Rough figures, taken from calculations and perturbed at random.

For a pair made of gallium incorporated on the aluminum sublattice and gallium incorporated on the aluminum sublattice in wurtzite AlN, the approximate HSE06 binding energy (positive if they attract) (between neutral defects) is -0.2 eV.
When a pair made of carbon incorporated on the arsenic sublattice and tellurium incorporated on the arsenic sublattice in zincblende GaAs is treated with approximate HSE06, the binding energy (positive if they attract) (between neutral defects) is 1.59 eV.
Question: For a pair made of fluorine incorporated on the oxygen sublattice and a titanium vacancy defect in anatase TiO2 (remark: the host may rearrange around F_O–v_Ti(0); the host may rearrange around v_Ti(0)), what is the binding energy (positive if they attract) (between neutral defects) in approximate HSE06? Answer: about 2.45 eV.
For a magnesium divacancy in B1 MgO (remark: v_Mg–v_Mg(0) can rearrange into a lower defect; the host may rearrange around v_Mg–v_Mg(0)), we find the approximate HSE06 binding energy (positive if they attract) (between neutral defects) to be about 0.59 eV.
Method: approximate HSE06; property: binding energy (positive if they attract) (between neutral defects); structure: B on C's site next to vanadium (V, which isn't a vacancy) on Si's site in 4H-SiC (P63mc); value: about 1.5 eV.
Approximate HSE06 binding energy (positive if they attract) (between neutral defects) for a vacancy of O next to interstitial H in bixbyite In2O3 (Ia-3) (remark: the atom fills the vacancy): about 0.43 eV.
This section concerns a pair made of sulfur incorporated on the arsenic sublattice and a gallium vacancy defect in zincblende GaAs (F-43m) (remark: v_Ga can rearrange into a lower defect), whose binding energy (positive if they attract) (between neutral defects) in approximate HSE06 is 2.3 eV.
Q: What is the approximate HSE06 binding energy (positive if they attract) (between neutral defects) for Na on Sr's site next to Nb on Ti's site in tetragonal SrTiO3 (I4/mcm) (remark: sensitive to the host's soft mode; the perfect host can distort, which the reference lacks)? A: 2.93 eV.
In the case of In on Zn's site next to Sn on Zn's site in wurtzite ZnO (P63mc), the binding energy (positive if they attract) (between neutral defects) from approximate HSE06 is about 0.38 eV.
The binding energy (positive if they attract) (between neutral defects) that approximate HSE06 assigns to a pair made of silicon incorporated on the hafnium sublattice and titanium incorporated on the hafnium sublattice in baddeleyite-type HfO2 is about 0.34 eV.
Within approximate HSE06, the binding energy (positive if they attract) (between neutral defects) for a pair made of magnesium incorporated on the scandium sublattice and zirconium incorporated on the scandium sublattice in cubic Sc2O3 comes to about 4.76 eV.
We report the approximate HSE06 binding energy (positive if they attract) (between neutral defects) for Mg on Ga's site next to Sn on Ga's site in wurtzite GaN (P63mc) as about 3.19 eV.
